Surrogate-model predictions

ML-predicted HSE06 run on zinc-blende GaP, nearest-neighbor pair of a Ni_i interstitial and substitutional fluorine on the phosphorus sublattice (remark: shallow levels aren't counted) finished: E(+2/0) − E_VBM = 0.93 eV
estimated HSE06 run on bixbyite Y2O3, nearest-neighbor pair of calcium in place of one yttrium atom and a Ba_Y substitution (remark: shallow levels aren't counted) finished: transition level above valence band (0/-1) = 1.01 eV